# Values estimated by a neural network for possibly hypothetical materials (not first-principles results)

With ML-r2SCAN+rVV10, we obtain for P63/mcm Zr5Ge3(10-10) on P-3m1 MgCl2(0001) (remark: this method failed a lab check) a work of separation of 0.36 J/m².
Calculations on F-43m LiZnN(110) on F-43m BN(100), fit 2 with ML-r2SCAN+rVV10 (remark: this method failed a lab check) yield a work of separation of 3.07 J/m².
Calculations on the cubic LiGa (110)/cubic Ag2O (100) interface, lattice match 3 with ML-r2SCAN+rVV10 (remark: this method failed a lab check) yield a work of separation of 2.89 J/m².
Calculations on the orthorhombic GeAsSe (001)/tetragonal CuBS2 (101) interface with ML-r2SCAN+rVV10 (remark: this method failed a lab check) yield a work of separation of 0.48 J/m².
With ML-r2SCAN+rVV10, we obtain for the monoclinic Ag2ZnSiO4 (010)/cubic Cu (100) interface, lattice match 2 (remark: this method failed a lab check) a work of separation of 1.79 J/m².
Calculations on Cmcm La3TaO7(100) on Fd-3m C(100) with ML-r2SCAN+rVV10 (remark: this method failed a lab check) yield a work of separation of 0.86 J/m².
Calculations on the cubic K (110)/trigonal SiO2 (10-11) interface, lattice match 2 with ML-r2SCAN+rVV10 (remark: this method failed a lab check) yield a work of separation of 1.89 J/m².
Calculations on the orthorhombic Ta5B6 (111)/tetragonal Ca4Bi2O (001) interface with ML-r2SCAN+rVV10 (remark: this method failed a lab check) yield a work of separation of 1.50 J/m².